Estimates for ideal, clean interfaces

When bcc Na(110) grown on cubic NaF(100) is calculated with estimated r²SCAN+rVV10 (remark: this method failed a lab check: work of separation), the ideal work of separation (W_sep) is 0.2 J/m^2. When hexagonal Ru(10-11) grown on monoclinic As2Te3(001) is calculated with estimated r²SCAN+rVV10 (remark: this method failed a lab check: work of separation), the ideal work of separation (W_sep) is 2.79 J/m^2. We ran estimated r²SCAN+rVV10 on orthorhombic Pd3S(110) grown on fcc Pd(111) and found that its ideal work of separation (W_sep) is 2.83 J/m^2. We ran estimated r²SCAN+rVV10 on orthorhombic CaAg(010) grown on α-Ti3AlC2(0001) and found that its ideal work of separation (W_sep) is 2.01 J/m^2.